Machine-learning estimates for possibly hypothetical materials (not simulated directly).

When SrPbSi2O7 (space group #63) is calculated with ML-r2SCAN, the refractive index is 1.81. When Ag7TaS6 (space group Pc) is calculated with ML-r2SCAN, of the electrons alone, at long wavelengths, the refractive index is 2.84. We ran ML-r2SCANh, of the electrons alone, at long wavelengths on NiAl2S3 (space group #36) and found that its refractive index is 2.57. When Zr3GeO8 (space group #2) is calculated with ML-r2SCAN, of the electrons alone, at long wavelengths, the refractive index is 2.15. When Ti2MnCd4Cu2O11 (space group C2) is calculated with ML-HSE06, the refractive index is 2.23. When Ba3SnRuTeO9 (space group #186) is calculated with ML-HSE06, the refractive index is 2.20. We ran ML-HSE06, on the structure from r2SCAN, of the electrons alone, at long wavelengths on Mn3PaO6 (space group P1) and found that its refractive index is 2.19. When LaNbO4 (space group C2/c) is calculated with ML-r2SCAN, the refractive index is 2.10.